Crystal, Functional, Remark, Result
SiAsTeS glass (atomic ratio Si:As:Te:S = 6:6:30:58), ML-r2SCAN+D3, a learned potential made the glass, predicted bandgap without tail states 1.39 eV
Si22.9Mg7.1Al4.1Zn3.4O62.5 glass, ML-r²SCAN, a learned potential made the glass, static dielectric constant 5.94